Estimates, from a fitted model

For each compound: ML-estimated melting point T_m [K]; ML-estimated total thermal conductivity [W/(m K)]; ML-estimated elastic modulus [GPa]
TbPb2Ru is 1400 9.6 87
SnTi is 1600 4.42 137
ZrGe2Br2Cl6 is 480 0.67 19.5
rhombohedral O3RbSb (R-3) is 1700 3.94 88
HgSiZr is 1600 18.3 163
I2O7 is 460 5.6 58
CaRu is 1400 28.6 75
Br5Cs3Ge is 790 0.318 16.0
BrLiO3 is 570 1.43 48.0
La3In3Ni3Ir is 1300 8.6 86
RbHgBr3 is 610 0.382 22.2
S5TiY2 is 1700 1.59 110
tantalum(V) iodide is 660 0.69 18.3
KSe2 is 670 0.86 20.6
Br3O6Pb2VW is 920 0.83 48.0
Al6HfMg6S23Si3 is 1300 1.23 68
P8Sr5 is 1500 2.18 74
CdGe2Se5 is 890 1.21 40.2
H2CrCl4 (Pnma) is 480 1.28 21.8
K0.69Cs0.31Cl is 950 1.95 21.7
MnSSi is 1400 6.6 130
ClH4P is 290 2.43 17.8
Hg0.7Pd0.3 (Fm-3m) is 760 50 61
SmIG (Fe5O12Sm3) is 1800 5.1 182
N3P4 is 950 28.1 108
CFN is 190 4.28 9.7
Mo2Yb is 1800 19.9 122
GeIn2O is 900 2.41 70
Cl3Co2Cs is 790 0.91 21.3
Cs2S7Tm2Y2 is 1800 1.25 70
cubic ClCoIn2S3 (F-43m) is 1100 1.52 53
Ni3O is 1400 24.2 173